Approximate values from a learned model for possibly hypothetical materials (not calculations):

Formula & Space group & Functional & Remark & Result \\
\hline
Sr-Ni-Zn-Ga compound SrNiZnGa$_2$ & I$\bar{4}$m2, tetragonal & ML-DFT (r2SCAN) & - & lowest plasmon energy ħω_pl 13 eV \\
amorphous La-Si-O-N (cation ratio La:Si = 53:47, N/(N+O) = 0.46) & - & ML-r2SCAN+rVV10 & a learned potential made the glass & average bond length 2.26 Å \\
barium strontium arsenide (BaSr$_2$As) & R$\bar{3}$m, rhombohedral & ML-r2SCAN+rVV10 & - & intensity reflection coefficient at 650 nm 29 % \\
TlPbGaS4 & P4122 & ML-DFT (r2SCAN) & - & electron effective mass along c 0.5 m_e \\
Co-Hg compound Co$_8$Hg & Fm$\bar{3}$m, cubic & ML-DFT (r2SCAN) & - & net magnetization 1.65 μ_B/atom \\
Mg(0001)/WSi$_2$(101) & - & ML-r2SCAN+rVV10 & this method failed a lab check & interfacial work of adhesion (bounded above by 2γ of the metal) 1.3 J/m² \\
Pt2Ni3RhSi4 & P-4m2 & ML-DFT (r2SCAN) & - & maximum ρλ over the transport axes 23 ×10⁻¹⁶ Ω m² \\
Ca-Pd-Pt-Zn compound Ca$_6$PdPt$_2$Zn & R3, rhombohedral & ML-DFT (r2SCAN) & - & energy of cohesion 3.6 eV atom⁻¹ \\
In-Ir compound In$_5$Ir$_3$ & Cmmm, orthorhombic & ML-DFT (r2SCAN) & - & atomic volume 19 A^3/atom \\
junction between In$_{0.5625}$Ga$_{0.4375}$As and In$_{0.3125}$Al$_{0.6875}$As$_{0.5625}$Sb$_{0.4375}$ grown on In$_{0.25}$Ga$_{0.75}$As(001) & - & ML-HSE06 + spin-orbit coupling & - & estimated bandgap of In$_{0.5625}$Ga$_{0.4375}$As 0.7 eV \\
PbSO4 & Cmcm & ML-r2SCAN+U & - & pressure coefficient of the band gap dE_g/dP 31 meV/GPa \\
Ca$_9$NbTl$_3$Cu$_2$Ni$_3$ & P4/mmm, tetragonal & ML-DFT (r2SCAN) & - & second-order elastic constant C$_{12}$ 25 GPa \\